Machine-learning estimates (not first-principles results)

brownmillerite-type GaMnSr$_2$O$_5$, neutral point defect $\mathrm{V_{Sr}}$, Sr-rich growth conditions by ML-r²SCAN+U -> formation enthalpy 7.26 eV
C$_5$H$_4$O$_3$ (P2$_1$/c), neutral point defect $\mathrm{V_{O}}$, O-rich growth conditions by ML-r²SCAN -> formation enthalpy 2.71 eV
Mo$_2$CaO$_4$ (Cm), neutral point defect $\mathrm{V_{Ca}}$, Ca-rich growth conditions by ML-r²SCAN+U -> formation enthalpy 4.84 eV
TaS$_2$ (tantalum disulphide) (P6$_3$/mmc), neutral point defect $\mathrm{V_{S}}$, S-rich growth conditions by ML-r²SCAN+rVV10 -> formation enthalpy 2.87 eV
GaCa$_2$BaO$_4$F (I4/mcm), neutral point defect $\mathrm{V_{Ga}}$, Ga-rich growth conditions by ML-r²SCAN -> formation enthalpy 8.32 eV
PdTi$_2$C (Cmcm), neutral point defect $\mathrm{V_{Pd}}$, Pd-rich growth conditions by ML-r²SCAN -> formation enthalpy 2.02 eV
Pd$_{17}$Zn$_7$ (P$\bar{4}$3m), neutral point defect $\mathrm{V_{Pd}}$, Pd-rich growth conditions by ML-r²SCAN -> formation enthalpy 0.72 eV
GeAs$_4$O$_8$ (F$\bar{4}$3m), neutral point defect $\mathrm{V_{Ge}}$, Ge-rich growth conditions by ML-r²SCAN+rVV10 -> formation enthalpy 6.66 eV
Au$_{15}$Sn$_2$InBa$_{15}$ (P$\bar{6}$m2), neutral point defect $\mathrm{V_{Ba}}$, Ba-rich growth conditions by ML-r²SCAN -> formation enthalpy 1.79 eV
ordered Mg$_{0.375}$Zn$_{0.625}$ (Cmmm), neutral point defect $\mathrm{V_{Zn}}$, Zn-rich growth conditions by ML-r²SCAN -> formation enthalpy 0.17 eV
Zn$_2$SiSe$_4$ (I$\bar{4}$2m), neutral point defect $\mathrm{V_{Se}}$, Se-rich growth conditions by ML-r²SCAN -> formation enthalpy 2.87 eV
Co$_2$WHfSi$_2$ (P$\bar{4}$m2), neutral point defect $\mathrm{V_{Hf}}$, Hf-rich growth conditions by ML-r²SCAN -> formation enthalpy 4.91 eV
Ba2AgZn3Al4 (P-4m2), neutral Ba vacancy, Ba-rich by ML-r²SCAN -> formation enthalpy 3.30 eV
WFe$_2$MgCa$_6$S$_{14}$ (P4/n), neutral point defect $\mathrm{V_{S}}$, S-rich growth conditions by ML-r²SCAN -> formation enthalpy 0.40 eV
BaPd3Ga2 (Pnma), neutral Pd vacancy, Pd-rich by ML-r²SCAN -> formation enthalpy 1.51 eV
VBiO$_3$ (P2$_1$/m), neutral point defect $\mathrm{Vac_{Bi}}$, Bi-rich growth conditions by ML-r²SCAN+U -> formation enthalpy 1.84 eV
WSr$_2$Se$_5$ (Pnma), neutral point defect $\mathrm{V_{Sr}}$, Sr-rich growth conditions by ML-r²SCAN -> formation enthalpy 5.63 eV
Pt$_5$Ba$_8$ (R$\bar{3}$m), neutral point defect $\mathrm{V_{Ba}}$, Ba-rich growth conditions by ML-r²SCAN -> formation enthalpy 1.92 eV
AlCd2AuTe4 (I-4, tetragonal), neutral Va(Te), Te-rich by ML-r²SCAN -> formation enthalpy 2.18 eV
Sc2Ti3MnZnO12 (Fd-3m), neutral O vacancy, O-rich by ML-r²SCAN -> formation enthalpy 2.97 eV
LiCuNpS3 (Cmcm), neutral S vacancy, S-rich by ML-r²SCAN+rVV10 -> formation enthalpy 3.44 eV
Ni5Mg3 (Pbam), neutral Ni vacancy, Ni-rich by ML-r²SCAN -> formation enthalpy 0.77 eV
K$_2$NiF$_6$ (dipotassium hexafluoronickelate) (P$\bar{3}$m1), neutral point defect $\mathrm{V_{Ni}}$, Ni-rich growth conditions by ML-r²SCAN -> formation enthalpy 10.93 eV
Ti$_2$ZrN (P6$_3$/mmc), neutral point defect $\mathrm{V_{N}}$, N-rich growth conditions by ML-r²SCAN -> formation enthalpy 4.64 eV
NiGe (nickel monogermanide) (P2$_1$3), neutral point defect $\mathrm{V_{Ni}}$, Ni-rich growth conditions by ML-r²SCAN -> formation enthalpy 0.18 eV
ordered Mg$_{0.25}$Cd$_{0.75}$S (P$\bar{4}$3m), neutral point defect $\mathrm{V_{Mg}}$, Mg-rich growth conditions by ML-r²SCAN+rVV10 -> formation enthalpy 6.33 eV
Pd$_5$Ge$_4$ (Cmce), neutral point defect $\mathrm{V_{Ge}}$, Ge-rich growth conditions by ML-r²SCAN -> formation enthalpy 0.98 eV
Co$_4$MnVGe$_2$ (Amm2), neutral point defect $\mathrm{Vac_{Ge}}$, Ge-rich growth conditions by ML-r²SCAN -> formation enthalpy 1.85 eV
NpPtNi$_2$O$_8$ (P$\bar{1}$), neutral point defect $\mathrm{V_{O}}$, O-rich growth conditions by ML-r²SCAN -> formation enthalpy 1.43 eV
CuLiKSe$_2$ (I$\bar{4}$m2), neutral point defect $\mathrm{V_{Se}}$, Se-rich growth conditions by ML-HSE06 -> formation enthalpy 1.13 eV
CoNi$_9$Li$_6$O$_{20}$ (C2/m), neutral point defect $\mathrm{V_{O}}$, O-rich growth conditions by ML-r²SCAN -> formation enthalpy 1.66 eV
In$_2$AuSc (P4/mmm), neutral point defect $\mathrm{V_{In}}$, In-rich growth conditions by ML-r²SCAN -> formation enthalpy 0.93 eV